crystal & symmetry & case & method & remark & acceptor level (0/-) above Ev [eV] \\
\hline
Cs2Cu4Te3 & C2/m & missing cesium atom & ML-r2SCAN with HSE06 band edges & further charges may be stable & 0.03 \\
KCa2Ti3O8(OH) & P-1 & H vacancy & ML-hybrid DFT (HSE06) & further charges may be stable & 1.64 \\
LuF3 & P6_3/m & zirconium atom occupying a lutetium lattice site & ML-hybrid DFT (HSE06) & further charges may be stable & 8.98 \\
MgGeP2 & I-42d & carbon atom occupying a phosphorus lattice site & ML-hybrid DFT (HSE06) & further charges may be stable & 0.23 \\
SnGe2Si5 & R-3m & Sb on Ge's site & ML-r2SCAN with HSE06 band edges & further charges may be stable & 0.86 \\
Ag2SO4 & Fddd & nitrogen atom occupying an oxygen lattice site & ML-hybrid DFT (HSE06) & further charges may be stable & 1.30 \\
Si2(ZrN2)N2 & Aea2 & Si on N's site & ML-r2SCAN with HSE06 band edges & further charges may be stable & 2.82 \\
MgO & Fm-3m & nitrogen atom occupying an oxygen lattice site & ML-r2SCAN with HSE06 band edges & further charges may be stable & 2.60 \\
Li2Mg2(SeO4)3 & Pnma & Li on Mg's site & ML-r2SCAN with HSE06 band edges & further charges may be stable & 1.85 \\
BaCuScTe2Se & Cmcm & iron atom occupying a scandium lattice site & ML-r2SCAN+rVV10 with HSE06 band edges & further charges may be stable & 0.39 \\
K2UO4 & I4/mmm & rhodium atom occupying a uranium lattice site & ML-DD-RSH-CAM & further charges may be stable & 3.02 \\
BiGaTeO6 & P312 & antisite gallium on the bismuth sublattice & ML-r2SCAN with HSE06 band edges & further charges may be stable & 2.87 \\
La2Ag2O2TeSe & P4mm & Cl on Se's site & ML-r2SCAN with HSE06 band edges & further charges may be stable & 1.56 \\
BaPbS2 & C2/c & nitrogen atom occupying a sulfur lattice site & ML-r2SCAN+rVV10 with HSE06 band edges & further charges may be stable & 0.66 \\
BeCdSn2As4 & I-4 & germanium atom occupying a tin lattice site & ML-r2SCAN+rVV10 with HSE06 band edges & further charges may be stable & 1.12 \\
In2Te3 & Cc & antisite tellurium on the indium sublattice & ML-r2SCAN+rVV10 with HSE06 band edges & further charges may be stable & 0.46 \\
BeInSiN3 & Cc & magnesium atom occupying an indium lattice site & ML-r2SCAN with HSE06 band edges & further charges may be stable & 0.61 \\
ScF3 & P6/mmm & missing fluorine atom & ML-r2SCAN+rVV10 with HSE06 band edges & further charges may be stable & 8.24 \\
BaSr2MgSi2O8 & P-3 & missing barium atom & ML-hybrid DFT (HSE06) & further charges may be stable & 0.98 \\
Mg2GeSe4 & Pnma & antisite selenium on the germanium sublattice & ML-r2SCAN with HSE06 band edges & further charges may be stable & 1.76 \\
Ca6HfO8 & Fm-3m & aluminum atom occupying a hafnium lattice site & ML-r2SCAN with HSE06 band edges & further charges may be stable & 1.56 \\
CaAgScS3 & P21/m & Li on Ca's site & ML-r2SCAN with HSE06 band edges & further charges may be stable & 0.04 \\
Rb2HfO2(O2) & C2/c & O vacancy & ML-DD-RSH-CAM & further charges may be stable & 5.16 \\
ordered Mg0.5Zn0.5Te & I-42d & nitrogen atom occupying a tellurium lattice site & ML-r2SCAN+rVV10 with HSE06 band edges & further charges may be stable & 0.18 \\